Task: estimate the ML-HSEsol result for NaLa5Be2Zn2Se12 (P2_1/c) (remark: without LO-TO splitting).
Answer: ω_max(Γ) 510 1/cm

Task: estimate the ML-r²SCAN+rVV10 with HSE06 band edges result for Pnnm OsP2(010) on P43212 ZnP2(001).
Answer: VBM of OsP2 relative to ZnP2 -0.07 eV

Q: What does ML-r²SCAN give for BaSrSiO4 (Cmm2)?
A: The bulk modulus K is 86 GPa.

Task: estimate the ML-HSE06 with spin-orbit coupling result for Ag3InMo2 (Cmcm).
Answer: predicted band gap 0.00 eV